# Surrogate-model predictions for real and hypothetical materials (not first-principles results)

We ran ML-r2SCAN+rVV10 with HSE06 band edges on orthorhombic Gd₃NbO₇(010)/rhombohedral Al₂O₃(112̄3), coincidence cell 2 (remark: 4f levels left out) and found that its VBO (Gd₃NbO₇ relative to Al₂O₃) is 1.3 eV.
We ran ML-r2SCAN+rVV10 with HSE06 band edges on Pmc21 AlInN2(100) [wurtzite (11-20)] on P3221 SiO2(10-10) and found that its VBO (AlInN₂ relative to SiO₂) is 2.5 eV.
We ran ML-r2SCAN+rVV10 with HSE06 band edges on tetragonal BaSrTi₂O₆(100) [perovskite (110)]/paraelectric BaAl₂O₄(0001) and found that its VBO (BaSrTi₂O₆ relative to BaAl₂O₄) is 0.8 eV.
When SiO₂(100) (P4₁2₁2)/zircon-type HfSiO₄(110) is calculated with ML-r2SCAN+rVV10 with HSE06 band edges, the VBO (SiO₂ relative to HfSiO₄) is 0.4 eV.
When hexagonal MoS₂(0001)/cubic RuS₂(100) is calculated with ML-r2SCAN+rVV10 with HSE06 band edges, the VBO (MoS₂ relative to RuS₂) is 0.5 eV.
When L-Mg₂NF(001)/cubic Rb₂O(110) is calculated with ML-r2SCAN+rVV10 with HSE06 band edges, the VBO (Mg₂NF relative to Rb₂O) is 0.0 eV.
When trigonal CaMg₂N₂(0001)/tetragonal MnO₂(110) is calculated with ML-r2SCAN+rVV10 with HSE06 band edges, the VBO (CaMg₂N₂ relative to MnO₂) is 1.0 eV.
We ran ML-r2SCAN+rVV10 with HSE06 band edges on rhombohedral B₆P(101̄1)/rhombohedral MoS₂(0001) and found that its VBO (B₆P relative to MoS₂) is -1.6 eV.